amorphous Hf64Al26Si6Ti4 oxide; ML-r²SCAN+rVV10 (remark: a learned potential made the glass); mass density (ρ) 7.53 g/cm^3
SiAlYON glass (18.8 at.% Si, 11.7 at.% Al, 7.1 at.% Y, 55.5 at.% O and 6.9 at.% N); ML-r²SCAN+rVV10 (remark: a learned potential made the glass); mass density (ρ) 3.23 g/cm^3
amorphous Sb22S28Te22Se28; ML-r²SCAN+rVV10 (remark: a learned potential made the glass); mass density (ρ) 4.71 g/cm^3
HfScAlON glass (20.5 at.% Hf, 14.2 at.% Sc, 7.1 at.% Al, 29.1 at.% O and 29.1 at.% N); ML-r²SCAN+rVV10 (remark: a learned potential made the glass); mass density (ρ) 7.07 g/cm^3
HfBON glass (31.4 at.% Hf, 5.5 at.% B, 47.3 at.% O and 15.8 at.% N); ML-r²SCAN+rVV10 (remark: a learned potential made the glass); mass density (ρ) 9.01 g/cm^3
amorphous La33Sn29Mg28Zr10 oxide; ML-r²SCAN+rVV10 (remark: a learned potential made the glass); mass density (ρ) 5.64 g/cm^3
Y-Mg-O glass (cation ratio Y:Mg = 96:4); ML-r²SCAN+rVV10 (remark: a learned potential made the glass); mass density (ρ) 5.03 g/cm^3
glassy Ni-Fe (15 at.% Fe, balance Ni); ML-DFT (r2SCAN) (remark: a learned potential made the glass); mass density (ρ) 8.79 g/cm^3
glassy Fe-B-Si (18 at.% B and 16 at.% Si, balance Fe); ML-DFT (r2SCAN) (remark: a learned potential made the glass); mass density (ρ) 6.78 g/cm^3
SiZrBON glass (25.2 at.% Si, 11.3 at.% Zr, 2.3 at.% B, 30.6 at.% O and 30.6 at.% N); ML-r²SCAN+rVV10 (remark: a learned potential made the glass); mass density (ρ) 3.59 g/cm^3
amorphous Cu72Ge21Al7 oxide; ML-r²SCAN+rVV10 (remark: a learned potential made the glass); mass density (ρ) 5.09 g/cm^3
tantalum titanium zirconium oxide glass (Ta₀.₆₃Ti₀.₂₈Zr₀.₀₉O₂.₃₁₅); ML-r²SCAN+rVV10 (remark: a learned potential made the glass); mass density (ρ) 6.61 g/cm^3
glassy W-P-Ti-Si (33 at.% P, 13 at.% Ti and 5 at.% Si, balance W); ML-DFT (r2SCAN) (remark: a learned potential made the glass); mass density (ρ) 11.88 g/cm^3
Se-Te-Si glass (34 at.% Te and 29 at.% Si, balance Se); ML-r²SCAN+rVV10 (remark: a learned potential made the glass); mass density (ρ) 3.91 g/cm^3
ZrAlHfLaON glass (23.9 at.% Zr, 6.3 at.% Al, 5.2 at.% Hf, 1.9 at.% La, 47 at.% O and 15.7 at.% N); ML-r²SCAN+rVV10 (remark: a learned potential made the glass); mass density (ρ) 5.91 g/cm^3
scandium boron zirconium oxide glass (Sc₀.₅B₀.₃₅Zr₀.₁₅O₁.₅₇₅); ML-r²SCAN+rVV10 (remark: a learned potential made the glass); mass density (ρ) 3.62 g/cm^3
Se-Sb glass (28 at.% Sb, balance Se); ML-r²SCAN+rVV10 (remark: a learned potential made the glass); mass density (ρ) 5.00 g/cm^3
amorphous Mo58B15Ta27; ML-DFT (r2SCAN) (remark: a learned potential made the glass); mass density (ρ) 11.62 g/cm^3
glassy Fe-C-B-Cr (10 at.% C, 9 at.% B and 7 at.% Cr, balance Fe); ML-DFT (r2SCAN) (remark: a learned potential made the glass); mass density (ρ) 7.30 g/cm^3
silicon boron zinc oxide glass (Si₀.₄₉B₀.₃₄Zn₀.₁₇O₁.₆₆); ML-r²SCAN+rVV10 (remark: a learned potential made the glass); mass density (ρ) 2.49 g/cm^3
P-Co-Te-B glass (24 at.% Co, 15 at.% Te and 5 at.% B, balance P); ML-DFT (r2SCAN) (remark: a learned potential made the glass); mass density (ρ) 4.76 g/cm^3
scandium tellurium yttrium oxide glass (Sc₀.₆₃Te₀.₂₇Y₀.₁O₁.₆₃₅); ML-r²SCAN+rVV10 (remark: a learned potential made the glass); mass density (ρ) 4.59 g/cm^3
amorphous Sb32Ge14Se54; ML-r²SCAN+rVV10 (remark: a learned potential made the glass); mass density (ρ) 5.06 g/cm^3
amorphous In50W23Zn14Sn13 oxide; ML-r²SCAN+rVV10 (remark: a learned potential made the glass); mass density (ρ) 6.78 g/cm^3